Estimates, from a fitted model

Columns: ML-estimated polycrystalline shear modulus [GPa]; ML-estimated energy of formation [eV atom⁻¹]
Zn2Ge0.44Sn0.5225Pb0.0275Bi0.01 is 31.4 -0.02
Ca0.01Y0.99CrO3 is 107 -3.2
La-Al-Ni compound LaAl0.22Ni4.78 is 60 -0.28
magnesium metaborate is 96 -2.9
lutetium bromide (LuBr2) is 11.7 -1.8
H3AlCN [P63/mmc, No. 194] is 12.3 -0.40
Pt-Cu compound Pt0.7Cu0.3 is 76 -0.07
SrGe6H6N4 is 21.3 -0.20